Machine-learning estimates, not calculations

3C-SiC, vacancy-mediated vanadium diffusion on the C sublattice, q = +1 | ML-estimated DFT-r2SCAN | migration barrier 5.46 eV
cubic BN, Cd on B's site next to P on N's site | ML-predicted HSE06 | reaction energy gain for Cd_B(+1) + P_N(+2) → Cd_B–P_N(+3) 3.22 eV
wurtzite GaN in P63mc, K on Ga's site next to Mo on Ga's site | ML-HSE06 | binding energy (positive if they attract) (Fermi level at mid-gap) 1.94 eV
α-quartz SiO2, substitutional F on the O sublattice next to a Nb_Si substitution | estimated HSE06 (remark: shallow levels aren't counted) | transition level above valence band (+1/0) 4.1 eV
α-Al2O3 in R-3c, nearest-neighbour configuration of substitutional Ca on the Al site and the Ag-on-Al substitution | ML-predicted HSE06 | E_B (neutral) 0.87 eV
Pt, Ga_Pt–V_Pt complex, fcc | estimated r2SCAN | migration energy 1.2 eV
HfZrO4 in Pc, complex of In at a site normally held by Zr and one La atom in place of a host Hf atom at nearest-neighbour separation, an ordered alloy | estimated HSE06 | binding energy with pair and constituents neutral 0.9 eV
wurtzite AlN in P63mc, Cl_N-In_Al pair | estimated HSE06 | binding energy of the complex formed via Cl_N(+2) + In_Al(0) → Cl_N–In_Al(+2) 0.02 eV
bulk 2H-MoS2, complex of Ga on the Mo sublattice and Ag on the Mo sublattice at nearest-neighbour separation | surrogate HSE06 (remark: shallow levels aren't counted) | distance of the -1/-2 level below the conduction band 0.85 eV
SiGe, ordered as zinc blende (the real alloy is random), Ga atom occupying a Si site next to Sc on the Ge site | ML-estimated HSE06 | binding energy for Ga_Si(-1) + Sc_Ge(-1) + 2 h⁺ → Ga_Si–Sc_Ge(0) 0.14 eV
C in Fd-3m, Cu substituting for C paired with an interstitial N atom at nearest-neighbour distance | ML-estimated HSE06 | pair binding energy (Cu_C(-1) + N_i(-1) → Cu_C–N_i(-2)) 2.46 eV
β-Si3N4 in P63/m, substitutional Nb on the Si site paired with Be substituting for Si at nearest-neighbour distance | ML-HSE06 | charge-conserving binding energy for Be_Si(-1) + Nb_Si(+1) → Be_Si–Nb_Si(0) 0.96 eV
monoclinic ZrO2, sulfur on the oxygen site beside phosphorus in place of one zirconium atom | ML-estimated HSE06 | binding energy (positive if they attract) (Fermi level at mid-gap) 1.56 eV
rock-salt TaC, Zr on Ta moving with a neighbouring V_Ta | estimated r2SCAN | rate-limiting migration barrier 4.93 eV
beta-Ga$_{2}$O$_{3}$ in C2/m, no. 12, complex of a S dopant on an O site and an interstitial vanadium atom | estimated HSE06 (remark: shallow levels aren't counted) | E(7+/5+) - E$_{VBM}$ 0.57 eV
zinc-blende InP, complex of Li substituting for In and a H_i interstitial | ML-estimated HSE06 | binding energy of the pair in charge state -1 1.38 eV